ML-HSE06 predicts that the $\mathrm{S_{Te}}$ defect in Ca$_{4}$Te$_{3}$S (space group R3m, No. 160) (remark: further charges may be stable) has a trap level E$_{t}$ − E$_{v}$ (+/0) of 0.16 eV.
ML-DD-RSH-CAM predicts that the $\mathrm{P_{Si}}$ defect in Bi$_{2}$Si$_{3}$O$_{9}$ (space group P6$_{3}$/m, No. 176) (remark: further charges may be stable) has a trap level E$_{t}$ − E$_{v}$ (+/0) of 5.42 eV.
ML-r2SCAN with HSE06 band edges gives Sc on O's site in SrTe2O5 (space group P21/c) (remark: further charges may be stable) a trap level E$_{t}$ − E$_{v}$ (+/0) of 2.86 eV.
ML-HSE06 gives the $\mathrm{O_{I}}$ defect in ReI$_{3}$ (space group P2$_{1}$/m, No. 11) (remark: further charges may be stable) a trap level E$_{t}$ − E$_{v}$ (+/0) of 0.20 eV.
ML-DD-RSH-CAM predicts that the $\mathrm{Gd_{Ba}}$ defect in BaBi$_{2}$O$_{6}$ (space group P$\bar{3}$1m, No. 162) (remark: further charges may be stable; 4f levels left out) has a trap level E$_{t}$ − E$_{v}$ (+/0) of 4.03 eV.
ML-HSE06 predicts that N on O's site in HfZrO4 (space group P-1) (remark: further charges may be stable) has a trap level E$_{t}$ − E$_{v}$ (+/0) of 1.80 eV.
ML-DD-RSH-CAM predicts that the $\mathrm{Ni_{Sb}}$ defect in Al$_{4}$SbAs$_{3}$ (space group P$\bar{4}$3m, No. 215) (remark: further charges may be stable) has a trap level E$_{t}$ − E$_{v}$ (+/0) of 0.04 eV.
ML-DD-RSH-CAM predicts that F on S's site in Ga2S3 (space group I41/amd) (remark: further charges may be stable) has a trap level E$_{t}$ − E$_{v}$ (+/0) of 2.52 eV.
ML-r2SCAN with HSE06 band edges predicts that the $\mathrm{V_{Se}}$ defect in Cs$_{2}$CuTaSe$_{4}$ (space group Pmmn, No. 59) (remark: further charges may be stable) has a trap level E$_{t}$ − E$_{v}$ (+/0) of 1.08 eV.
ML-r2SCAN+rVV10 with HSE06 band edges gives interstitial As in Ga7AlAs8 (space group F-43m) (remark: further charges may be stable) a trap level E$_{t}$ − E$_{v}$ (+/0) of 0.59 eV.
ML-DD-RSH-CAM predicts that Mg on In's site in La2YIn9Se18 (space group R3) (remark: further charges may be stable) has a trap level E$_{t}$ − E$_{v}$ (+/0) of 0.27 eV.
ML-r2SCAN with HSE06 band edges predicts that the $\mathrm{Cu_{Zn}}$ defect in ZnP$_{2}$S$_{6}$ (space group C2/c, No. 15) (remark: further charges may be stable) has a trap level E$_{t}$ − E$_{v}$ (+/0) of 0.32 eV.